Estimates for ideal, clean interfaces

Crystal; Theory; Remark; Ideal work of separation (W_sep) [J/m2]
film of L12 ThRh₃(111) on tetragonal BaCu₂O₂(100); ML-r2SCAN+rVV10; this method failed a lab check: work of separation; 2.02
film of tetragonal HfH₂(101) on rhombohedral CdCl₂(0001); ML-r2SCAN+rVV10; this method failed a lab check: work of separation; 0.25
film of β-BeO₂H₂(001) on hexagonal BeO(112̄0); ML-r2SCAN+rVV10; -; 1.44
Pm-3m CsBr(110) on R-3 ZnTiO3(10-14); ML-r2SCAN+rVV10; -; 0.49
film of orthorhombic CaNb₂O₄(011) on monoclinic ZnV₂O₆(101̄); ML-r2SCAN+rVV10; -; 2.18
film of α-Ti₃AlC₂(0001) on CuAu-type NbIr(101); ML-r2SCAN+rVV10; -; 4.59
film of cubic ScPt(110) on hexagonal Zr₅Ge₃(101̄0); ML-r2SCAN+rVV10; -; 3.2
P4/mmm BaNb4O6(001) on Pnma SrZrO3(010); ML-r2SCAN+rVV10; this method failed a lab check: work of separation; 2.52
film of L12-ordered CuAu₃(111) on full-Heusler Co₂MnGe(100); ML-r2SCAN+rVV10; -; 3.18
film of hexagonal AuSn(0001) on trigonal HfSe₂(0001); ML-r2SCAN+rVV10; this method failed a lab check: work of separation; 0.55
film of inverse perovskite Ti₃AlN(111) on tetragonal TaO₂(101); ML-r2SCAN+rVV10; -; 3.68
Fd-3m LiZn(111) on Fm-3m Al(110); ML-r2SCAN+rVV10; -; 1.51
film of tetragonal CoSn₂(100) on cubic Sc₃InN(111); ML-r2SCAN+rVV10; -; 2.2
film of tetragonal MoO₂(101) on hexagonal MoSe₂(0001); ML-r2SCAN+rVV10; this method failed a lab check: work of separation; 0.68
film of orthorhombic BiVO₄(010) on ferroelectric orthorhombic HfO₂(100); ML-r2SCAN+rVV10; -; 1.74
Im-3m Ta(110) on Fm-3m Co(110); ML-r2SCAN+rVV10; -; 4.56